Estimated by a model fitted to DFT

Task: estimate the ML-predicted HSE06 result for K migration by the interstitial mechanism in SnO (P4/nmm) (tetragonal, charge +1).
Answer: migration barrier 0.54 eV

Task: estimate the estimated HSE06 result for S diffusing interstitially in zircon-type ZrSiO$_{4}$ (q=-2).
Answer: migration barrier 0.35 eV

Task: estimate the ML-r2SCAN result for In-vacancy-assisted migration of In-site Mn in bixbyite indium(III) oxide (q=-2).
Answer: migration barrier 2.39 eV

Q: What does surrogate r2SCAN give for Zr diffusing interstitially in rhombohedral LAO (q=+4)?
A: The migration barrier is 2.86 eV.

Q: What does estimated r2SCAN give for F-vacancy-assisted migration of F-site S in orthorhombic yttrium trifluoride (q=-2)?
A: The migration barrier is 1.83 eV.

Task: estimate the ML-HSE06 result for As diffusing interstitially in 3C-silicon carbide (q=-1).
Answer: migration barrier 1.8 eV

Q: What does ML-predicted HSE06 give for O-vacancy-assisted migration of O-site Br in rock salt magnesia (q=+1)?
A: The migration barrier is 4.66 eV.

Q: What does surrogate r2SCAN give for Ga diffusing interstitially in zinc blende ZnTe (q=+1)?
A: The migration barrier is 0.97 eV.

Q: What does estimated HSE06 give for Ge diffusing interstitially in hexagonal boron nitride (q=-2)?
A: The migration barrier is 0.67 eV.

Q: What does ML-predicted HSE06 give for Ge diffusing interstitially in bixbyite yttria (q=+2)?
A: The migration barrier is 1.58 eV.

Task: estimate the estimated HSE06 result for As migration by the interstitial mechanism in CaF2 (Fm-3m) (fluorite-type, charge -1).
Answer: migration barrier 0.73 eV

Q: What does ML-estimated HSE06 give for C migration by the vacancy mechanism in CdTe (F-43m) (zinc-blende, on Te's site, paired with a vacancy of Te, charge 0)?
A: The migration barrier is 1.62 eV.

Task: estimate the ML-estimated HSE06 result for Al diffusing interstitially in zinc blende ZnS (q=+1).
Answer: migration barrier 1.05 eV

Task: estimate the ML-estimated r2SCAN result for Co migration by the interstitial mechanism in GaP (F-43m) (zinc-blende, charge +1).
Answer: migration barrier 0.66 eV

Q: What does estimated HSE06 give for Sn diffusing interstitially in zinc blende aluminum arsenide (q=-2)?
A: The migration barrier is 1.23 eV.

Q: What does ML-estimated r2SCAN give for N-vacancy-assisted migration of N-site Mn in WC-type tantalum mononitride?
A: The migration barrier is 4.42 eV.

Q: What does ML-HSE06 give for Mn diffusing interstitially in rhombohedral yttrium oxyfluoride (q=0)?
A: The migration barrier is 1.79 eV.

Task: estimate the estimated r2SCAN result for Be diffusing interstitially in bulk 2H-tungsten disulphide (q=+2).
Answer: migration barrier 0.65 eV

Task: estimate the ML-r2SCAN result for La diffusing interstitially in zinc blende gallium antimonide (q=+3).
Answer: migration barrier 1.39 eV

Q: What does ML-r2SCAN give for La migration by the interstitial mechanism in BAs (F-43m) (zinc-blende, charge +3)?
A: The migration barrier is 2.11 eV.

Task: estimate the estimated r2SCAN result for Cr migration by the vacancy mechanism in Si (Fd-3m) (diamond-cubic, on Si's site, paired with a vacancy of Si, charge 0).
Answer: migration barrier 1.51 eV

Task: estimate the ML-predicted r2SCAN result for Ti diffusing interstitially in wurtzite aluminum nitride (q=+1).
Answer: migration barrier 2.12 eV

Q: What does estimated r2SCAN give for Cu diffusing interstitially in diamond-cubic germanium (q=+2)?
A: The migration barrier is 0.2 eV.

Task: estimate the ML-HSE06 result for Mg diffusing interstitially in monoclinic zirconium dioxide (q=0).
Answer: migration barrier 2.15 eV

Task: estimate the surrogate r2SCAN result for Cr diffusing interstitially in wurtzite beryllia (q=+1).
Answer: migration barrier 1.51 eV

Task: estimate the ML-predicted r2SCAN result for K diffusing interstitially in zinc blende indium(III) phosphide (q=+1).
Answer: migration barrier 1.16 eV

Task: estimate the estimated r2SCAN result for Na migration by the vacancy mechanism in TiN (Fm-3m) (rock-salt, on Ti's site, paired with a vacancy of Ti).
Answer: migration barrier 3.52 eV

Q: What does surrogate r2SCAN give for vanadium migration by the interstitial mechanism in GeO2 (P42/mnm) (rutile, charge 0)?
A: The migration barrier is 0.88 eV.

Q: What does surrogate r2SCAN give for Co diffusing interstitially in rhombohedral lithium tantalate (q=+3)?
A: The migration barrier is 2.37 eV.

Q: What does ML-predicted r2SCAN give for S diffusing interstitially in rutile stannic oxide (q=0)?
A: The migration barrier is 0.71 eV.

Task: estimate the surrogate r2SCAN result for Na migration by the vacancy mechanism in La2O3 (P-3m1) (hexagonal, on La's site, paired with a vacancy of La, charge -5).
Answer: migration barrier 1.76 eV

Task: estimate the surrogate r2SCAN result for Cu diffusing interstitially in zinc blende gallium(III) arsenide (q=0).
Answer: migration barrier 0.32 eV